Estimated by a model fitted to DFT

{"formula": "Ta3AlC2(0001)/strontium selenide (100) interface", "xc": "ML-estimated r2SCAN+rVV10", "remark": "this method failed a lab check: work of separation", "work of separation [J/m²]": 1.22}
{"formula": "P63/mmc Ti3AlC2(0001) on P-6m2 WC(10-11)", "xc": "ML-estimated r2SCAN+rVV10", "work of separation [J/m²]": 4.87}